Estimates, from a fitted model

# ML-estimated band gap [eV]; ML-estimated atomic volume Ω [Å³/atom]; ML-estimated thermal conductivity [W/(m K)]; ML-estimated shear modulus [GPa]; ML-estimated Debye temperature Θ_D [kelvin]
ErVO3.4S0.6 = 2.36 13.9 2.77 45.0 379
SrCa2O3 (strontium calcium oxide) = 6.29 14.9 8.6 71 543
Ag3Te2Pd0.75Au0.25 = 0.42 22 0.301 12.9 143
Rb2P2H2O7 = 7.06 14.6 1.07 13.8 287
H16AlC4I4N2O2 = 3.63 14.2 1.26 5.01 182
Ba2ZrGe2O8 = 5.09 16.1 1.92 36.6 355
YNb2BiO8 = 3.41 13.0 1.50 53 385
Rb0.95Ag0.05KS = 2.80 34 1.06 8.6 193
Al3P2Sb = 1.85 23 18.4 41.8 408
CsEuTe2 (cesium europium telluride) = 1.24 41 1.08 11.4 133
NaZn2LaCl2O3 = 4.62 17.0 1.86 26.7 299
CdCrO2 (cadmium chromium oxide) = 1.82 12.1 6.2 52 383
Ag2O4SnCd = 2.00 14.9 3.56 24.3 244
RbLaSnS4 (rubidium lanthanum tin sulfide) = 2.81 29 0.93 13.1 193
Al0.21Ga0.79P (aluminum gallium phosphide) = 2.33 20 29.2 53 451
Al0.4Ga0.6Se (aluminum gallium selenide) = 2.27 24 8.4 17.8 214